Machine-learning estimates, not calculations

With ML-estimated r²SCAN+rVV10, we obtain for a film of Ta (110) on NaF (001) (remark: this method failed a lab check: a work of adhesion's change between two substrates) an interface separation energy of 0.46 J/m².
Calculations on P6422 TaSi2(10-10) on I4/mmm HfH2(112) with ML-estimated r²SCAN+rVV10 yield a work of separation per unit area of 3.59 J/m².
With ML-estimated r²SCAN+rVV10, we obtain for tetragonal Fe$_{2}$B (211) covered by pyrochlore Bi$_{2}$Ru$_{2}$O$_{7}$ (100) a work of separation per unit area of 1.57 J/m².
Calculations on orthorhombic BaZnOS (110) covered by orthorhombic AuSn$_{4}$ (001) with ML-estimated r²SCAN+rVV10 (remark: this method failed a lab check: work of separation) yield a work of separation per unit area of 0.88 J/m².
With ML-estimated r²SCAN+rVV10, we obtain for orthorhombic ScSi (010) covered by cubic TiIr$_{3}$ (111) a work of separation per unit area of 3.58 J/m².
Calculations on zinc-blende ZnTe (110) covered by monoclinic Pt$_{6}$Si$_{5}$ (001) with ML-estimated r²SCAN+rVV10 (remark: this method failed a lab check: work of separation) yield a work of separation per unit area of 1.21 J/m².
Calculations on cubic Si (111) covered by cubic Ca (100) with ML-estimated r²SCAN+rVV10 (remark: this method failed a lab check: work of separation) yield a work of separation per unit area of 2.65 J/m².
With ML-estimated r²SCAN+rVV10, we obtain for Fm-3m TiN(100) on F-43m ScAuSn(100) (remark: this method failed a lab check: work of separation) a work of separation per unit area of 1.12 J/m².
With ML-estimated r²SCAN+rVV10, we obtain for hexagonal Hf$_{2}$S (10-10) covered by body-centered tetragonal In (110) a work of separation per unit area of 1.85 J/m².
With ML-estimated r²SCAN+rVV10, we obtain for orthorhombic W$_{2}$C (101) covered by hexagonal CrSb (0001) a work of separation per unit area of 3.8 J/m².
Calculations on tetragonal ScPO$_{4}$ (100) covered by hexagonal MoSe$_{2}$ (0001) with ML-estimated r²SCAN+rVV10 yield a work of separation per unit area of 0.37 J/m².
With ML-estimated r²SCAN+rVV10, we obtain for orthorhombic Si$_{2}$N$_{2}$O (100) covered by orthorhombic Cu$_{3}$Sn (100) (remark: this method failed a lab check: work of separation) a work of separation per unit area of 2.26 J/m².
Calculations on trigonal Sm$_{2}$O$_{2}$S (0001) covered by hexagonal Ni$_{3}$N (0001) with ML-estimated r²SCAN+rVV10 (remark: this method failed a lab check: work of separation) yield a work of separation per unit area of 1.84 J/m².
Calculations on cubic Li$_{3}$Sb (110) covered by bcc W (110) with ML-estimated r²SCAN+rVV10 (remark: this method failed a lab check: work of separation) yield a work of separation per unit area of 2.48 J/m².
With ML-estimated r²SCAN+rVV10, we obtain for delafossite CuCrO$_{2}$ (11-20) covered by antiperovskite Ti$_{3}$AlN (110) (remark: this method failed a lab check: work of separation) a work of separation per unit area of 3.43 J/m².
Calculations on P-3m1 CaCd2As2(0001) on R-3m KErS2(10-14) with ML-estimated r²SCAN+rVV10 yield a work of separation per unit area of 0.69 J/m².